Estimated by a model fitted to DFT

1. 2H-WS2, In-on-W substitution and Nb on the W sublattice side by side: ML-estimated HSE06 equilibrium binding energy at mid-gap -0.84 eV
2. zinc-blende GaP, germanium at a gallium site next to a Na_i interstitial: surrogate HSE06 binding energy for Ge_Ga(+1) + Na_i(+1) → Ge_Ga–Na_i(+2) -0.38 eV
3. Si-I, Pt_Si-Cr_i complex: ML-estimated HSE06 binding energy with pair and constituents neutral 1.62 eV
4. Hf0.5Zr0.5O2 in hafnia's polar orthorhombic form, with Hf and Zr in alternate (001) planes, Ti substituting for Hf directly beside substitutional Ta on the Hf site: ML-predicted HSE06 binding energy (positive if they attract) (between neutral defects) 1.22 eV
5. wurtzite AlN [P63mc], Sn occupying one Al site directly beside C substituting for N: ML-HSE06 binding energy (positive if they attract) (Fermi level at the valence band's top) -0.84 eV
6. molybdenite (MoS2) [P63/mmc], Fe at a site normally held by Mo and Fe on the Mo sublattice side by side: estimated HSE06 binding energy associated with Fe_Mo(0) + Fe_Mo(0) → Fe_Mo–Fe_Mo(0) -0.02 eV
7. monoclinic HfO2, Be at a site normally held by Hf paired with Lu on the Hf sublattice at nearest-neighbour distance: ML-HSE06 pair binding energy (Be_Hf(0) + Lu_Hf(-1) → Be_Hf–Lu_Hf(-1)) 0.8 eV
8. CuAu-I ordered InGaAs2 [P-4m2], complex of one C atom in place of a host As atom and Al on the In sublattice at nearest-neighbour separation, an ordered alloy: surrogate HSE06 binding energy when E_F lies at the conduction band's bottom -0.09 eV
9. sapphire (Al2O3), Fe replacing an Al atom paired with substitutional Se on the O sublattice: ML-estimated HSE06 binding energy at E_F = mid-gap 0.62 eV
10. monoclinic ZrO2, complex of a C_i interstitial and a Li atom at an interstitial site: ML-predicted HSE06 binding energy (attraction positive) for C_i(+1) + Li_i(+1) → C_i–Li_i(+2) 0.04 eV
11. zinc-blende SiC, As in place of one C atom next to Ge at a Si site: estimated HSE06 equilibrium binding energy at mid-gap -0.1 eV
12. SiGe, ordered as zinc blende (the real alloy is random), interstitial Mn atom in the first coordination shell of a single Sn atom replacing Ge: estimated HSE06 binding energy (Fermi level at mid-gap) 0.17 eV
13. β-Ga2O3, Cu interstitial and one Ca atom in place of a host Ga atom side by side: estimated HSE06 binding energy for Ca_Ga(0) + Cu_i(+2) → Ca_Ga–Cu_i(+2) 0.53 eV
14. BN [F-43m], one Mn atom in an interstitial position as a nearest neighbour of S occupying one N site: ML-predicted HSE06 energy released by the reaction S_N(+1) + Mn_i(+1) → S_N–Mn_i(+2) -0.97 eV
15. rhombohedral perovskite LaAlO3, Mg on Al's site next to interstitial Be: estimated HSE06 binding energy (positive if they attract) (between neutral defects) 4.51 eV
16. rutile GeO2, Ag_Ge-Cl_i pair: ML-HSE06 pair binding energy (Ag_Ge(+1) + Cl_i(+1) → Ag_Ge–Cl_i(+2)) 0.91 eV
17. zinc-blende ZnS, 1NN complex of Ga at a site normally held by Zn with a single S vacancy: ML-HSE06 binding energy of the pair in charge state +3 -0.96 eV
18. wurtzite GaN [P63mc], substitutional silicon on the nitrogen sublattice beside lithium in place of one gallium atom: surrogate HSE06 association energy for Li_Ga(0) + Si_N(+1) → Li_Ga–Si_N(+1) 3.93 eV
19. diamond, Be on C's site next to Ga on C's site: estimated HSE06 binding energy (positive if they attract) (Be_C(+1) + Ga_C(0) → Be_C–Ga_C(+1)) 4.86 eV
20. wurtzite ZnO, Ag_Zn-Ta_Zn complex: ML-HSE06 pair binding energy (Ag_Zn(-1) + Ta_Zn(+2) → Ag_Zn–Ta_Zn(+1)) 1.11 eV
21. HfSiO4 [I41/amd], first-neighbour pair formed by a vacancy left by a missing Si atom and Mg on the Si sublattice: ML-predicted HSE06 charge-conserving binding energy for Mg_Si(-2) + v_Si(0) → Mg_Si–v_Si(-2) 0.66 eV
22. hexagonal La2O3, Cu substituting for La next to O at an interstitial site: ML-HSE06 binding energy, neutral complex from neutral partners 0.7 eV
23. beta-Si3N4 [P63/m], interstitial Cr atom and substitutional Ti on the Si site side by side: estimated HSE06 binding energy (Fermi level at the valence band's top) 0.36 eV
24. fluorite CaF2, Cr at an interstitial site in the first coordination shell of the Sr_Ca substitutional defect: surrogate HSE06 binding energy (Fermi level at mid-gap) 0.12 eV